| Formula | Space group | System | Theory | Migration barrier [eV] |
|---|---|---|---|---|
| calcium vanadium oxide (CaV<sub>2</sub>O<sub>6</sub>) | C222 | calcium vacancy diffusion, ion charge: 2, path: the easiest | ML-r2SCAN on a learned potential's paths | 1.68 |
| calcium hafnium oxide (Ca<sub>2</sub>Hf<sub>7</sub>O<sub>16</sub>) | R-3 | calcium vacancy diffusion, ion charge: 2, path: the easiest | ML-HSE06 on a learned potential's paths | 1.30 |
| zinc molybdenum oxide (ZnMoO<sub>4</sub>) | P2/c | oxygen vacancy diffusion, ion charge: -2, path: the easiest | ML-HSE06 on a learned potential's paths | 0.94 |
| MoSi2 | P6222 | Si migration by the vacancy mechanism, path: the easiest | ML-r2SCAN on a learned potential's paths | 0.43 |
| BaRu<sub>2</sub>Ga<sub>9</sub> intermetallic | P6/mmm | migration of the gallium interstitial, path: the easiest | ML-r2SCAN on a learned potential's paths | 0.55 |
| Fe2RhBO6 | Pnma | Rh migration by the interstitial mechanism, charge: 1, path: the easiest | ML-r2SCAN+U on a learned potential's paths | 1.14 |
| zinc tantalum oxide (Zn<sub>2</sub>Ta<sub>2</sub>O<sub>7</sub>) | Fdd2 | migration of the zinc interstitial, ion charge: 2, path: the easiest | ML-HSE06 on a learned potential's paths | 0.84 |
| KRb3NaNbPo5 | No. 217 | Nb_i diffusion, path: the easiest | ML-HSE06 on a learned potential's paths | 0.79 |
| strontium cobalt niobium oxide (Sr<sub>2</sub>CoNbO<sub>6</sub>) | P2<sub>1</sub>/c | strontium vacancy diffusion, ion charge: 2, path: the easiest | ML-HSE06 on a learned potential's paths | 3.50 |
| strontium magnesium indium oxide (Sr<sub>4</sub>Mg<sub>2</sub>In<sub>2</sub>O<sub>9</sub>) | P-6 | migration of the oxygen interstitial, ion charge: -2, path: the easiest | ML-HSE06 on a learned potential's paths | 1.01 |
| AlIn2Ag3Se6 | Cc | Ag migration by the vacancy mechanism, charge: 1, path: the easiest | ML-HSE06 on a learned potential's paths | 0.43 |
| NbON | P2<sub>1</sub>/c | oxygen vacancy diffusion, ion charge: -2, path: the easiest | ML-r2SCAN on a learned potential's paths | 1.09 |
| scandium molybdenum oxide (Sc<sub>2</sub>MoO<sub>6</sub>) | P4<sub>2</sub>/mnm | migration of the molybdenum interstitial, ion charge: 1, path: the easiest | ML-r2SCAN on a learned potential's paths | 1.41 |
| indium sulfide (In<sub>4</sub>S<sub>3</sub>) | Pnnm | migration of the sulfur interstitial, path: the easiest | ML-HSE06 on a learned potential's paths | 0.96 |
| AgTe2 | Pa-3 | Ag migration by the interstitial mechanism, path: the easiest | ML-r2SCAN on a learned potential's paths | 0.14 |
| iron indium gallium oxide (FeInGaO<sub>4</sub>) | P2/m | iron vacancy diffusion, ion charge: 2, path: the easiest | ML-r2SCAN on a learned potential's paths | 1.13 |
| scandium nitride (Sc<sub>39</sub>N<sub>34</sub>) | P-3m1 | nitrogen vacancy diffusion, path: the easiest | ML-r2SCAN on a learned potential's paths | 3.75 |
| MnCo<sub>5</sub>Ga<sub>6</sub> intermetallic | Immm | migration of the cobalt interstitial, path: the easiest | ML-r2SCAN on a learned potential's paths | 0.63 |
| titanium thorium phosphide (TiThP<sub>2</sub>) | P4/mmm | phosphorus vacancy diffusion, path: the easiest | ML-r2SCAN on a learned potential's paths | 1.72 |
| hafnium selenide (HfSe<sub>2</sub>) | P6<sub>3</sub>/mmc | selenium vacancy diffusion, ion charge: -2, path: the easiest | ML-r2SCAN+rVV10 on a learned potential's paths | 1.69 |
| CeZrSiGe | Fmmm | silicon vacancy diffusion, path: the easiest | ML-r2SCAN on a learned potential's paths | 1.27 |
| Pr2Cd6O8(O2) | Cmc21 | O migration by the vacancy mechanism, charge: 2, path: the easiest | ML-r2SCAN on a learned potential's paths | 0.76 |
| Gd4FeRh3O12 | P-1 | O migration by the vacancy mechanism, path: the easiest | ML-r2SCAN on a learned potential's paths | 1.04 |
| La8P3OSe4 | R-3m | Se migration by the vacancy mechanism, charge: 3, path: the easiest | ML-HSE06 on a learned potential's paths | 2.31 |
| Zr<sub>4</sub>InC<sub>2</sub>Sb | P-6m2 | carbon vacancy diffusion, path: the easiest | ML-r2SCAN on a learned potential's paths | 2.78 |
| strontium tin oxide (Sr<sub>3</sub>SnO) | Pm-3m | oxygen vacancy diffusion, path: the easiest | ML-r2SCAN+rVV10 on a learned potential's paths | 3.77 |
| ruthenium aluminum boride (Ru<sub>4</sub>Al<sub>3</sub>B<sub>2</sub>) | P4/mmm | boron vacancy diffusion, path: the easiest | ML-r2SCAN on a learned potential's paths | 2.33 |
| vanadium germanide (V<sub>3</sub>Ge) | P4<sub>2</sub>/n | vanadium vacancy diffusion, path: the easiest | ML-r2SCAN on a learned potential's paths | 1.17 |
| Na2AgSb | Cmcm | Na migration by the interstitial mechanism, charge: 2, path: the easiest | ML-r2SCAN+rVV10 on a learned potential's paths | 0.20 |
| SrCo(SO4)2 | R-3 | S migration by the vacancy mechanism, charge: 2, path: the easiest | ML-r2SCAN+U on a learned potential's paths | 2.36 |
| In<sub>2</sub>SeS<sub>2</sub> | P-3m1 | migration of the selenium interstitial, ion charge: 2, path: the easiest | ML-HSE06 on a learned potential's paths | 0.65 |
| NaTlW2O8 | P2/c | Tl migration by the vacancy mechanism, charge: 2, path: the easiest | ML-r2SCAN on a learned potential's paths | 1.67 |